ML-r2SCAN meta-GGA gives Pa2Nb14SnO41 (Cm) an electronic polarisability of 59.0 Å³ per formula unit.
ML-r2SCAN meta-GGA predicts that tetragonal Sr₉Mg₂Cu₄Sn₂ (I4/mcm, tetragonal) has a bulk-to-shear modulus ratio of 1.79.
ML-r2SCAN meta-GGA gives the (001) facet of orthorhombic BaCs₂SiS₄ (I222, orthorhombic) (from the bulk band edges) an electron affinity χ of 0.42 eV.
ML-r2SCAN+rVV10 gives rhombohedral NaS₁₅ (R3̄m, rhombohedral) a density ρ of 1.99 g/cm³.
ML-r2SCAN+rVV10 shifted to the HSE06 gap gives C10H12N2O5Se (P21) an ideal solar cell efficiency for a 0.5 μm thick absorber with direct absorption only of 0.0 %.
ML-r2SCAN meta-GGA gives Ca3MgIn2 (P4/mmm) an interband ε2 at 1.25 eV of 13.0.
ML-HSE06 hybrid DFT gives tetragonal CoScCrO₄ (P4₁22, tetragonal) an estimated smallest valence-to-conduction band separation at the same k-point of 4.11 eV.
ML-HSEsol gives monoclinic CuRhSe₂ (P2₁/m, monoclinic) an estimated smallest valence-to-conduction band separation at the same k-point of 1.45 eV.